# A fitted model's guesses for real and hypothetical materials

With ML-HSE06, we obtain for Cu6ZrMoSe8 [F-43m] an estimated energy gap of 1.52 eV.

With ML-HSE06, we obtain for NiInZrSb3 [P2_1/m, #11] an estimated energy gap of 0.00 eV.

With ML-HSE06, we obtain for SrZr6MoO16 [I422, #97] an estimated energy gap of 4.23 eV.

Calculations on LiBC2O4H2 [Cmcm] with ML-HSE06 yield an estimated energy gap of 5.25 eV.

Calculations on Nd3S2Cl5 [P2_1/c, #14] with ML-HSE06 (remark: 4f levels left out) yield an estimated energy gap of 4.23 eV.

Calculations on Sb6TeSeO14 [Cmcm] with ML-HSE06 yield an estimated energy gap of 3.23 eV.

Calculations on RbBS2 [R-3c, #167] with ML-HSE06 yield an estimated energy gap of 3.80 eV.

Calculations on Ag3Te2 [C2/m, #12] with ML-HSE06 yield an estimated energy gap of 0.00 eV.

With ML-HSE06, we obtain for Na4Y3ScS8 [R-3m, #166] an estimated energy gap of 3.06 eV.

Calculations on Na3Mg3Cd5P4W [P-1] with ML-HSE06 yield an estimated energy gap of 0.00 eV.

Calculations on RbTlAg2I4 [I222, #23] with ML-HSE06 yield an estimated energy gap of 2.93 eV.

Calculations on Li2Be10SiP4N2 [Pm, #6] with ML-HSE06 yield an estimated energy gap of 0.94 eV.

With ML-HSE06, we obtain for Sc4SiPSe2 [P2/m] an estimated energy gap of 0.00 eV.

Calculations on La2BiTe3 [P-4m2] with ML-HSE06 yield an estimated energy gap of 0.00 eV.

Calculations on Cu2CdO4 [I4_1/a, #88] with ML-HSE06 yield an estimated energy gap of 1.96 eV.

Calculations on YO(NbO3) [Aem2, #39] with ML-HSE06 yield an estimated energy gap of 4.33 eV.